ML estimates for possibly hypothetical materials.

[ML-DFT-r2SCAN] SrGaGe2 (Cmcm): mean ε2 over 800–2500 nm (interband only, no Drude term) = 19
[ML-DFT-r2SCAN] Au4 Nb3 V1 (Pmmm, No. 47): Im ε_inter at ħω = 1 eV = 40